Rough figures, taken from calculations and perturbed at random

approximate r²SCAN run on rhombohedral LiTaO₃, migration of the Cl_O–V_O pair, charge state +3 (remark: The guest and the vacancy have formal charges of one sign, so they may repel, and be kept together only by the definition) finished: migration barrier (within the (0 0 1) plane) = 1.44 eV
approximate r²SCAN run on bulk 2H-MoS₂, diffusion of interstitial W, charge state 0, unpaired electrons: 2 (remark: r2SCAN's barrier changed by +0.12 eV from the smaller supercell to the larger, so it may not be converged in the cell's size; In r2SCAN a form with the displaced host atom further from the guest, or the host further rearranged, lies up to 0.1 eV below the lowest compact form) finished: migration barrier (within the (0 0 1) plane) = 1.32 eV
approximate r²SCAN run on Y2O3 (Ia-3), Cu migration by the interstitial mechanism, bixbyite, charge +1 (remark: The test that the top is a first-order saddle didn't settle) finished: migration barrier (in all three dimensions) = 0.62 eV
approximate r²SCAN run on SnO (P4/nmm), Sb migration by the interstitial mechanism, tetragonal, charge +1 finished: migration barrier (within the (0 0 1) plane) = 0.81 eV
approximate r²SCAN run on monoclinic HfO₂, diffusion of interstitial Br, charge state -1 (remark: The r2SCAN search in 240 sites also met a path whose top is at only about 1.2 eV) finished: migration barrier (within the (1 0 0) plane) = 1.51 eV
approximate HSE06 run on tetragonal SrTiO₃, migration of the N_O–V_O pair, charge state +1 (remark: The test that the top is a first-order saddle didn't settle) finished: migration barrier (in all three dimensions) = 1.89 eV
approximate HSE06 run on La2O3 (P-3m1), Ti migration by the interstitial mechanism, hexagonal, charge +4 (remark: The lowest form's or the saddle's largest moves, in the smaller cell and then in HSE06, add up to over 0.8 Å, so HSE06's value is less sure) finished: migration barrier (within the (0 0 1) plane) = 1.25 eV
approximate r²SCAN run on α-quartz SiO₂, diffusion of interstitial Sb, charge state -1 (remark: r2SCAN's barrier changed by +0.34 eV from the smaller supercell to the larger, so it may not be converged in the cell's size; The lowest form's or the saddle's largest moves, in the smaller cell and then in HSE06, add up to over 0.8 Å, so HSE06's value is less sure) finished: migration barrier (along [0 0 1]) = 1.28 eV
approximate r²SCAN run on ZnTe, diffusion of interstitial La, charge state +3 (remark: The r2SCAN search in the smaller supercell gave a path whose top lies 0.3 eV above this path's highest saddle in that same cell) finished: migration barrier (in all three dimensions) = 0.37 eV
approximate HSE06 run on 3C-SiC, migration of the P_Si–V_Si pair, charge state +1 (remark: In r2SCAN the search met a form with two or more host atoms on other elements' sites, 3.4 eV under the path's top; The program warned of excitonic_instability at the lowest form or on the highest hop, so an electronic state may not be the lowest; At the highest saddle the closed shell isn't the lowest electronic state; If the spin changes on the way, to 2 unpaired electrons, the barrier in r2SCAN could be as low as 5.68 eV; If the spin changes on the way, to 2 unpaired electrons, the barrier in HSE06 could be as low as 6.40 eV) finished: migration barrier (in all three dimensions) = 6.88 eV
approximate HSE06 run on monoclinic ZrO₂, migration of the Ge_Zr–V_Zr pair, charge state -4 finished: migration barrier (along [0 0 1]) = 2.54 eV
approximate r²SCAN run on InP, diffusion of interstitial B, charge state +1 finished: migration barrier (in all three dimensions) = 0.56 eV
approximate r²SCAN run on bixbyite Sc₂O₃, migration of the Zn_Sc–V_Sc pair, charge state -4 (remark: The guest and the vacancy have formal charges of one sign, so they may repel, and be kept together only by the definition) finished: migration barrier (in all three dimensions) = 2.44 eV
approximate HSE06 run on ordered crystalline InGaZnO₄, diffusion of interstitial Ar, charge state 0 finished: migration barrier (along [0 1 0]) = 0.28 eV
approximate r²SCAN run on β-Ga₂O₃, migration of the Ge_Ga–V_Ga pair, charge state -2 finished: migration barrier (along [0 1 0]) = 2.52 eV
approximate r²SCAN run on Pt, migration of the Al_Pt–V_Pt pair finished: migration barrier (in all three dimensions) = 0.96 eV